Machine-learning estimates, not calculations

## IrO$_2$(110) with a β-Co(111) overlayer
ML-r²SCAN+rVV10 results
work of separation: 2.75 J/m²

## ZnSe(100) with a BaHBr(001) overlayer
ML-r²SCAN+rVV10 results
work of separation: 0.24 J/m²

## AuSn(10-10) with a CuAu(110) overlayer
ML-r²SCAN+rVV10 results
work of separation: 1.79 J/m²

## Cmcm TaB(010) on Fm-3m Pb(100)
ML-r²SCAN+rVV10 results
work of separation: 2.98 J/m²

## SnTe(100) with a TaO$_2$(100) overlayer
ML-r²SCAN+rVV10 results
remark: this method failed a lab check: work of separation
work of separation: 0.41 J/m²

## Ba$_2$ZnBi$_2$(011) with a Sc$_2$C(10-10) overlayer
ML-r²SCAN+rVV10 results
remark: this method failed a lab check: work of separation
work of separation: 1.23 J/m²

## Pm-3m ErMg(100) on Pm-3m MgAu(110)
ML-r²SCAN+rVV10 results
work of separation: 2.2 J/m²

## Fm-3m Co(100) on Pm-3n W(110)
ML-r²SCAN+rVV10 results
work of separation: 5.08 J/m²

## P6/mmm YbSi2(11-21) on R-3c AlF3(01-12)
ML-r²SCAN+rVV10 results
remark: this method failed a lab check: work of separation
work of separation: 0.79 J/m²

## P-4m2 InGaP2(100) [zincblende (110)] on Immm Na2PtO2(001)
ML-r²SCAN+rVV10 results
work of separation: 0.46 J/m²

## Zn(0001) on NaF(001)
ML-r²SCAN+rVV10 results
remark: this method failed a lab check: a work of adhesion's change between two substrates
work of separation: 0.34 J/m²

## Nb$_3$Si$_2$(100) with an YAg(110) overlayer
ML-r²SCAN+rVV10 results
work of separation: 2.88 J/m²

## HfSiS(001) with a Na(110) overlayer
ML-r²SCAN+rVV10 results
work of separation: 0.73 J/m²

## Sr$_2$TiO$_4$(001) with a LaPt$_2$(100) overlayer
ML-r²SCAN+rVV10 results
remark: this method failed a lab check: work of separation
work of separation: 1.33 J/m²

## Cd(0001) on MgGa$_2$O$_4$(001)
ML-r²SCAN+rVV10 results
remark: this method failed a lab check: a work of adhesion's change between two substrates
work of separation: 0.47 J/m²

## Cr$_5$B$_3$(112) with a NbP(101) overlayer
ML-r²SCAN+rVV10 results
work of separation: 4.26 J/m²

## NiS(11-20) with a TaSe$_3$(001) overlayer
ML-r²SCAN+rVV10 results
work of separation: 0.46 J/m²

## SrHg(110) with a Bi(01-12) overlayer
ML-r²SCAN+rVV10 results
work of separation: 1.24 J/m²

## NbAs(103) with a TbZn(110) overlayer
ML-r²SCAN+rVV10 results
work of separation: 2.52 J/m²

## CoAl(110) on ReB$_2$(11−20)
ML-r²SCAN+rVV10 results
remark: this method has passed no lab check, and failed one on pairs that react
work of separation: 4.49 J/m²

## ThS$_2$(100) with an Au(111) overlayer
ML-r²SCAN+rVV10 results
remark: this method failed a lab check: work of separation
work of separation: 0.69 J/m²

## cubic ZnS(100) with a B$_6$O(01-12) overlayer
ML-r²SCAN+rVV10 results
work of separation: 2.49 J/m²

## Ir$_3$Si$_4$(100) with a Zr$_5$Te$_6$(10-10) overlayer
ML-r²SCAN+rVV10 results
work of separation: 1.81 J/m²

## ScPt(110) with a Ti$_6$Ge$_5$(011) overlayer
ML-r²SCAN+rVV10 results
work of separation: 2.36 J/m²